Machine-learning estimates, not calculations

formula; functional; remark; work of separation [J/m²]
Sr-terminated SrHfO3 (010) (orthorhombic perovskite structure) with a La (001) overlayer; ML-r2SCAN+rVV10; this method failed a lab check: a work of adhesion's change between two substrates; 1.2